Estimates, from a fitted model

For each compound: ML-estimated elastic constant c44 [GPa]; ML-estimated thermal conductivity [W/mK]; ML-estimated linear thermal expansion coefficient [ppm/K]; ML-estimated elastic modulus [GPa]; ML-estimated formation enthalpy [eV/atom]
Cd3MgNb2O9 (space group Pm-3m): 57, 2.27, 9, 165, -2.33
intermetallic Nb0.03Pt0.97: 78, 46.4, 9, 172, -0.02
Li2Ni3Cl2Br6: 7.1, 1.21, 26, 27.9, -1.06
intermetallic LiAl3: 35, 117, 23, 88, -0.12
intermetallic ZrNbIn: 58, 15.6, 9, 142, -0.32
Mn2.15Si1.85 (manganese silicide): 110, 7.5, 12, 269, -0.35
Ti3Ge (titanium germanide): 59, 12.5, 11, 165, -0.48
Te0.94Se0.06O2: 23, 1.67, 17, 54, -1.09
YAlTe3 (yttrium aluminum telluride): 11, 1.14, 13, 37.0, -1.11
F2: 1.7, 2.33, 44, 8.9, -0.22
Mn3Bi2(SiO4)3: 49, 1.82, 8, 117, -2.36
intermetallic V0.1Ir0.9: 250, 59, 6.9, 527, -0.16
intermetallic Na0.6Ba0.4: 4.4, 11.3, 39, 9.6, -0.05
intermetallic Mo0.97Mn0.03: 110, 115, 5.6, 315, -0.01
Mo3Bi5.5Te1.5 (molybdenum bismuth telluride): 33, 1.48, 14, 66, -0.03
TiC0.8836O0.0564: 180, 35.1, 9, 453, -1.06
Ti3Sn3.6Se3.4 (titanium tin selenide): 45, 5.1, 15, 113, -0.81
intermetallic HfLi: 39, 24.9, 15, 67, 0.02
GeMo5C2: 130, 15.9, 7.2, 327, -0.16
YbGa2As2P: 26, 2.92, 9, 90, -0.75
ZnAgBr3 (zinc silver bromide): 7.4, 0.469, 23, 18.4, -0.88
Fe0.9Ni0.1: 110, 54, 12, 182, -0.01
Ba3Mg3Co2Si4 (barium magnesium cobalt silicide): 27, 2.12, 14, 71, -0.41
Tb2Zr2O7 (terbium zirconium oxide): 90, 1.95, 9, 231, -3.84